Mg2Zn6Te7S in Amm2, Te-on-Zn antisite defect (TeZn) | ML-r²SCAN+rVV10 with HSE06 band edges (remark: further charges may be stable) | trap level E_t − E_v (+/0): 0.52 eV
SrSnO3 (strontium stannate) in I4/mcm, substitutional Sb impurity at the Sn site (SbSn) | ML-HSE06 (remark: further charges may be stable) | trap level E_t − E_v (+/0): 3.50 eV
SrKVO4 in Cmcm, F on O's site | ML-HSE06 (remark: further charges may be stable) | trap level E_t − E_v (+/0): 3.27 eV
NaLiCO3 (lithium sodium carbonate) in P-62m, substitutional vanadium impurity at the Li site | ML-HSE06 (remark: further charges may be stable) | trap level E_t − E_v (+/0): 4.55 eV
Ca2Hf3O8 in C2/m, Al on Hf's site | ML-HSE06 (remark: further charges may be stable) | trap level E_t − E_v (+/0): 0.91 eV
Ba4OSe3 in Pmm2, Se-on-Ba antisite defect (SeBa) | ML-r²SCAN+rVV10 with HSE06 band edges (remark: further charges may be stable) | trap level E_t − E_v (+/0): 0.73 eV
WMoSe6 in Amm2, In on W's site | ML-r²SCAN with HSE06 band edges (remark: further charges may be stable) | trap level E_t − E_v (+/0): 0.23 eV
AlVO4 (aluminum vanadate) in P2/c, native O interstitial (O_i) | ML-r²SCAN with HSE06 band edges (remark: further charges may be stable) | trap level E_t − E_v (+/0): 1.32 eV